# Values estimated by a neural network for real and hypothetical materials

With ML-DFT-r2SCAN, we obtain for MoO₁₂Pm₄W (P1̄) (temperature: 300) a direction-averaged phonon thermal conductivity of the isotopically pure crystal at 300 K from the Boltzmann transport equation with r2SCAN of 2.1 W/m·K.